Estimates from a network trained on simulations for known or invented materials

With ML-r2SCAN, we obtain for the La-Pt-Ga-Al compound LaPtGaAl$_{2}$ in No. 107 a cohesive energy with SOC of 4.79 eV per atom.